Task: estimate the ML-r2SCAN shifted to the HSE06 gap result for Mg9Mn2CoP21 [Cm].
Answer: energy at which direct absorption first reaches 10 per micrometre 1.9 eV

Q: What does ML-r2SCAN+rVV10 give for Sr5Ge2P6 [Pbam]?
A: The vibrational contribution to the free energy at 600 K is -146 meV atom⁻¹.

Task: estimate the ML-r²SCAN result for Zr4Co2AsP [Pm].
Answer: K/G 1.7

Task: estimate the ML-r²SCAN result for RuSeS [P2₁3] (T = 300 K).
Answer: median phonon MFP for thermal transport 85 nm

Q: What does ML-r²SCAN give for MgGaON [Pca21]?
A: The elastic stiffness C13 is 94 GPa.

Task: estimate the ML-HSE06 result for V on Hf's site in Zn4HfTi3O12 [I4mm] (remark: further charges may be stable).
Answer: (0/+) CTL below the CBM 2.3 eV

Task: estimate the ML-r2SCAN+rVV10 result for a-(WO₃)₀.₆₈₄(Al₂O₃)₀.₂₅(B₂O₃)₀.₀₆₆ (remark: a learned potential made the glass).
Answer: mean bond length 1.78 angstrom

Q: What does ML-r²SCAN give for Cs₆K₃Pa₃S₈O₄ [P2/m]?
A: The r2SCAN-calculated gap in the absence of spin-orbit effects is 2.0 eV.

Q: What does ML-r²SCAN give for Zr₃ScH₄Pd₂ [I4/mmm]?
A: The imaginary dielectric function ε2 (interband only) at 0.75 eV is 41.

Q: What does ML-r²SCAN give for Ti₃MnRh₂ [P4/mmm]?
A: The r.m.s. Fermi speed is 3.8 ×10⁵ m/s.

Task: estimate the ML-r2SCAN+U result for CrFeGeSbO₇ [P2₁/m].
Answer: predicted dE_g/d ln V -1.6 eV

Q: What does ML-r2SCAN+rVV10 give for K₆BaLi₄Sb₃As [P6₃mc]?
A: The vibrational contribution to the free energy at 50 K is 25 meV atom⁻¹.

Task: estimate the ML-r2SCAN+U shifted to the HSE06 gap result for Rb₂KMn₂F₇ [I4/mmm].
Answer: n(589 nm) 1.5

Q: What does ML-r2SCAN+rVV10 give for La2Y4Ag5Bi [C2/m]?
A: The elastic stiffness C33 is 88 GPa.

Task: estimate the ML-r2SCAN+U result for CoNi₂Ag₃O₉ [R3̄].
Answer: elastic stiffness C11 293 GPa

Task: estimate the ML-r²SCAN result for K₄MgGe₂Se₆ [Cc].
Answer: vibrational contribution to the free energy at 600 K -199 meV atom⁻¹

Task: estimate the ML-r²SCAN result for Li10B14O25Cl2 [F23].
Answer: maximum effective transverse piezoelectric stress constant of a clamped thin film 0.11 C m⁻²

Q: What does ML-r2SCAN+rVV10 give for GaGeAsTe [P3m1]?
A: The predicted slope of the minimum direct gap vs. ln(V/V0) is 3.0 eV.

Task: estimate the ML-r2SCAN+rVV10 result for Al₂AsP [I4̄2d].
Answer: vibrational contribution to the free energy at 298 K 18 meV atom⁻¹

Task: estimate the ML-r2SCAN+U result for Ba₃MgFe₂O₉ [P3̄m1] (T = 300 K).
Answer: volumetric specific heat at constant volume 2.8 MJ/(m³ K)

Q: What does ML-r²SCAN give for Sr₆Mg₃Ga₆Cu [P4̄2m]?
A: The Im(ε) at 633 nm is 16.

Task: estimate the ML-r²SCAN result for La₂Rh₂O₇ [Fd3̄m].
Answer: imaginary dielectric function ε2 (interband only) at 1 eV 2.6

Task: estimate the ML-r²SCAN result for Ti₄Tc₃Ga [P4/mmm].
Answer: optical reflectivity R at 450 nm 56 %

Task: estimate the ML-r²SCAN result for Ta4In [C2/m].
Answer: formation energy per atom including spin-orbit coupling 0.0 eV atom⁻¹

Task: estimate the ML-r²SCAN result for Zr₂MoGa₂ [P4/mbm].
Answer: bulk modulus (K) 144 GPa

Task: estimate the ML-r²SCAN result for a neutral Pt vacancy in YSn2Pt4 [I-42d].
Answer: ΔM_tot per vacancy 0.00 μ_B

Q: What does ML-r2SCAN+rVV10 give for Ag₄La₃YS₈ [I4̄2m]?
A: The hole effective mass along the c axis is 1.1 m₀.

Q: What does ML-r²SCAN give for La₄NiSeS₂ [P2/m]?
A: The elastic stiffness C66 is 34 GPa.

Q: What does ML-r2SCAN+U shifted to the HSE06 gap give for GaFeSn₄Sb₂O₁₆ [Pc]?
A: The coefficient of direct absorption for 589 nm light is 0 per μm.

Q: What does ML-r²SCAN give for Li₃Si [I4/mmm]?
A: The imaginary dielectric function ε2 (interband only) at 1 eV is 8.

Task: estimate the ML-r2SCAN+U result for Cu₃Y₂AlO₆ [P6₃/mcm].
Answer: Young's modulus (Y) 122 GPa

Task: estimate the ML-r²SCAN result for La₂SnPd₃As₄ [P4̄m2].
Answer: imaginary dielectric function ε2 (interband only) at 0.5 eV 55